Machine-learning estimates, not calculations

formula  theory  remark  interfacial work of separation [J/m^2]
NbC (001)/Zn (0001) interface  ML-predicted r2SCAN+rVV10  this method has passed no lab check, and failed one on pairs that react  1.5
film of Ti2Se (100) on Cd (0001)  ML-predicted r2SCAN+rVV10  -  1.85